Estimates from a network trained on simulations for materials that may not exist (not simulated directly).

With ML-DFT (r2SCAN), we obtain for ZnNbTaHf$_3$C$_2$ (P3m1) a bulk modulus B of 165 GPa.
Calculations on Rb2Ba3Lu3GeF21 (Cm) with ML-DFT (r2SCAN) yield a bulk modulus B of 51 GPa.
Calculations on WNbCeCa$_2$O$_9$ (P2$_1$/c) with ML-DFT (r2SCAN) yield a bulk modulus B of 146 GPa.
With ML-DFT (r2SCAN), we obtain for Ga$_3$PdLa$_4$ (Fd-3m) a bulk modulus B of 57 GPa.
Calculations on Mo$_2$AuCO$_2$ (P-6m2) with ML-DFT (r2SCAN) yield a bulk modulus B of 221 GPa.
With ML-DFT (r2SCAN), we obtain for AgAlSiS4 (P1) a bulk modulus B of 40 GPa.
Calculations on Ga$_2$Al$_4$PtLa (R-3m) with ML-DFT (r2SCAN) yield a bulk modulus B of 91 GPa.
With ML-DFT (r2SCAN), we obtain for W$_2$Sn$_3$Li$_6$O$_{15}$ (C2) a bulk modulus B of 90 GPa.
With ML-DFT (r2SCAN), we obtain for AuFeHf$_4$ (C2/c) a bulk modulus B of 120 GPa.
Calculations on Al$_3$Co$_2$Zr (P6/mmm) with ML-DFT (r2SCAN) yield a bulk modulus B of 146 GPa.
Calculations on Zn2HfTe4 (C2/m) with ML-DFT (r2SCAN) yield a bulk modulus B of 33 GPa.
With ML-DFT (r2SCAN), we obtain for LaFe$_2$Ti$_3$ (P4/mmm) a bulk modulus B of 76 GPa.
Calculations on LiBi$_2$SbSe$_5$ (Cmc2$_1$) with ML-DFT (r2SCAN) yield a bulk modulus B of 29 GPa.
Calculations on AgZr$_2$Sc (P4/mmm) with ML-DFT (r2SCAN) yield a bulk modulus B of 88 GPa.
With ML-DFT (r2SCAN), we obtain for BaAgBiS3 (P21/m) a bulk modulus B of 46 GPa.
Calculations on InCa$_3$As$_3$ (Pnma) with ML-DFT (r2SCAN) yield a bulk modulus B of 47 GPa.